# Properties predicted by machine learning

We ran ML-r²SCAN+rVV10 on Zn(0001) bonded to PtSi(210) (MnP structure) (remark: this method failed a lab check) and found that its work of separation is 1.7 J/m².
We ran ML-r²SCAN+rVV10 on Al(001) bonded to YVO₄(100) (zircon structure) (remark: this method failed a lab check) and found that its work of separation is 0.8 J/m².
We ran ML-r²SCAN+rVV10 on CuZn(110) bonded to SrF₂(111) (fluorite structure) (remark: this method failed a lab check) and found that its work of separation is 0.4 J/m².
When Pd(111) bonded to Al₂O₃(011̄2) (corundum structure) is calculated with ML-r²SCAN+rVV10 (remark: this method failed a lab check), the work of separation is 1.4 J/m².
We ran ML-r²SCAN+rVV10 on Pd(111) on MgTiO3(0001) (ilmenite structure) (remark: this method failed a lab check) and found that its work of separation is 1.0 J/m².
When V(110) bonded to Ta₂B(101) (CuAl2 structure) is calculated with ML-r²SCAN+rVV10 (remark: this method failed a lab check), the work of separation is 5.0 J/m².
When Bi(0001) bonded to TiSi-terminated Ti₅Si₃(0001) (Mn5Si3 structure) is calculated with ML-r²SCAN+rVV10 (remark: this method failed a lab check), the work of separation is 1.3 J/m².
When Bi(0001) bonded to LiGaO₂(100) (β-NaFeO2 structure) is calculated with ML-r²SCAN+rVV10 (remark: this method failed a lab check), the work of separation is 0.7 J/m².
When AgMg(110) bonded to Ni₂Si(100) (Co2Si structure) is calculated with ML-r²SCAN+rVV10 (remark: this method failed a lab check), the work of separation is 2.5 J/m².
We ran ML-r²SCAN+rVV10 on Al(001) bonded to AlPO₄(101̄2) (berlinite structure) (remark: this method failed a lab check) and found that its work of separation is 0.4 J/m².
When Ag(001) bonded to Si-terminated RuSi(111) (caesium chloride structure) is calculated with ML-r²SCAN+rVV10 (remark: this method failed a lab check), the work of separation is 2.2 J/m².
We ran ML-r²SCAN+rVV10 on Mo(110) on TaSi2(0001) (C40 structure) (remark: this method failed a lab check) and found that its work of separation is 5.2 J/m².
We ran ML-r²SCAN+rVV10 on Pb(001) bonded to TiO₂(101) (anatase structure) (remark: this method failed a lab check) and found that its work of separation is 0.4 J/m².
We ran ML-r²SCAN+rVV10 on Mg(0001) bonded to SnO₂(101) (rutile structure) (remark: this method failed a lab check) and found that its work of separation is 3.3 J/m².
We ran ML-r²SCAN+rVV10 on Tl(0001) bonded to PtSi(210) (MnP structure) (remark: this method failed a lab check) and found that its work of separation is 1.4 J/m².
When Nb(110) on LiTaO3(10−10) (lithium niobate structure) is calculated with ML-r²SCAN+rVV10 (remark: this method failed a lab check), the work of separation is 2.0 J/m².